At the ML-r²SCAN+rVV10 with HSE06 band edges level, tetragonal Ti3Ge(110) on hexagonal LiO(10-10) (remark: this method failed a lab check) shows an electron barrier of 1.86 eV.
At the ML-r²SCAN+rVV10 with HSE06 band edges level, cubic Ir(100) on orthorhombic Zn2SnO4(001) [spinel (100)], fit 3 (remark: this method failed a lab check) shows an electron barrier of 0.48 eV.
At the ML-r²SCAN+rVV10 with HSE06 band edges level, hcp Lu(0001) on rhombohedral B(01-12) (remark: this method failed a lab check) shows an electron barrier of 1.14 eV.
According to ML-r²SCAN+rVV10 with HSE06 band edges, rhombohedral Bi3Se4(0001) on rhombohedral MgTiO3(0001) (remark: this method failed a lab check) has an electron barrier of 3.23 eV.
At the ML-r²SCAN+rVV10 with HSE06 band edges level, hexagonal MnSb(10-10) on orthorhombic Mg2SiO4(100) (remark: this method failed a lab check) shows an electron barrier of 3.84 eV.
According to ML-r²SCAN+rVV10 with HSE06 band edges, fcc Au(111) on tetragonal PrSF(001) (remark: this method failed a lab check; 4f levels left out) has an electron barrier of 0.01 eV.
According to ML-r²SCAN+rVV10 with HSE06 band edges, tetragonal TaO2(100) on cubic PbSe(110) (remark: this method failed a lab check) has an electron barrier of -0.50 eV.
At the ML-r²SCAN+rVV10 with HSE06 band edges level, hexagonal VB2(10-12) on cubic BaTe(100) (remark: this method failed a lab check) shows an electron barrier of 0.32 eV.
According to ML-r²SCAN+rVV10 with HSE06 band edges, P63/mmc Ti3Al(10-10) on P-3m1 TiS2(0001) (remark: this method failed a lab check) has an electron barrier of 0.23 eV.
At the ML-r²SCAN+rVV10 with HSE06 band edges level, hexagonal Nb3Te4(10-10) on trigonal Pr2O2S(0001) (remark: this method failed a lab check; 4f levels left out) shows an electron barrier of 0.91 eV.
According to ML-r²SCAN+rVV10 with HSE06 band edges, tetragonal CoSn2(101) on zircon-type ZrSiO4(100) (remark: this method failed a lab check) has an electron barrier of 2.02 eV.
According to ML-r²SCAN+rVV10 with HSE06 band edges, cubic ZrMo2(111) on zinc-blende ZnTe(111)A, fit 2 (remark: this method failed a lab check) has an electron barrier of 0.99 eV.
According to ML-r²SCAN+rVV10 with HSE06 band edges, P4/mmm TiAlN2(001) [rock salt (100)] on P4/nmm SnO(001) (remark: this method failed a lab check) has an electron barrier of -0.32 eV.
At the ML-r²SCAN+rVV10 with HSE06 band edges level, fcc Pd(111) on trigonal SrZn2P2(0001) (remark: this method failed a lab check) shows an electron barrier of 0.72 eV.
At the ML-r²SCAN+rVV10 with HSE06 band edges level, C15 ZrW2(110) on orthorhombic AlGaN2(010) [wurtzite (10-10)], fit 3 (remark: this method failed a lab check) shows an electron barrier of 1.71 eV.
According to ML-r²SCAN+rVV10 with HSE06 band edges, bcc Ta(100) on orthorhombic InI(010) (remark: this method failed a lab check) has an electron barrier of 0.50 eV.